A fitted model's guesses.

* amorphous Hf79La14Mg7 oxynitride with 33% N: ML-r²SCAN+rVV10 (remark: a learned potential made the glass) Young modulus 141 GPa